Surrogate-model predictions

With ML-predicted r²SCAN+rVV10, we obtain for a tetragonal CuAu(101)/orthorhombic AlTaO4(001) stack (remark: this method failed a lab check: work of separation) a work of separation of 1.04 J/m².
With ML-predicted r²SCAN+rVV10, we obtain for I4122 CdAs2(100) on Pnma BaCu2S2(101) a work of separation of 0.77 J/m².
With ML-predicted r²SCAN+rVV10, we obtain for a cubic TiN(100)/tetragonal HgCdTe2(100) [zincblende (110)] stack (remark: this method failed a lab check: work of separation) a work of separation of 0.57 J/m².
Calculations on a body-centered cubic W(111)/rhombohedral Ba2PCl(0001) stack with ML-predicted r²SCAN+rVV10 (remark: this method failed a lab check: work of separation) yield a work of separation of 0.83 J/m².
With ML-predicted r²SCAN+rVV10, we obtain for P-3m1 ZrS2(0001) on F-43m ZnS(111)B a work of separation of 0.31 J/m².
Calculations on a cubic GaP(100)/kesterite-type Cu2ZnSnS4(100) stack with ML-predicted r²SCAN+rVV10 yield a work of separation of 2.92 J/m².
Calculations on Fd-3m HfMo2(110) on I-43d Th3P4(110) with ML-predicted r²SCAN+rVV10 (remark: this method failed a lab check: work of separation) yield a work of separation of 3.55 J/m².
Calculations on a tetragonal MoSi2(001)/α-Tl(0001) stack with ML-predicted r²SCAN+rVV10 yield a work of separation of 1.36 J/m².
Calculations on a hexagonal TaSi2(0001)/hexagonal YCu5(11-21) stack with ML-predicted r²SCAN+rVV10 yield a work of separation of 3.58 J/m².
With ML-predicted r²SCAN+rVV10, we obtain for P21/m TiS3(10-1) on P63/mmc Na3Sb(10-10) a work of separation of 0.54 J/m².
Calculations on a hexagonal Hf2S(0001)/tetragonal ScVO4(100) stack with ML-predicted r²SCAN+rVV10 (remark: this method failed a lab check: work of separation) yield a work of separation of 3.13 J/m².
Calculations on a cubic Fe3O4(110)/tetragonal Ti2N(111) stack with ML-predicted r²SCAN+rVV10 yield a work of separation of 3.45 J/m².
Calculations on a body-centered cubic Li(100)/rhombohedral ZnTiO3(10-14) stack with ML-predicted r²SCAN+rVV10 (remark: this method failed a lab check: work of separation) yield a work of separation of 1.7 J/m².
Calculations on a B1 NaH(100)/cubic PbTe(100) stack with ML-predicted r²SCAN+rVV10 yield a work of separation of 0.36 J/m².
Calculations on a cubic ZrRh3(100)/ReO3-type ScF3(110) stack with ML-predicted r²SCAN+rVV10 (remark: this method failed a lab check: work of separation) yield a work of separation of 1.13 J/m².
Calculations on a L12 VRh3(100)/B2 PrCd(100) stack with ML-predicted r²SCAN+rVV10 yield a work of separation of 4.1 J/m².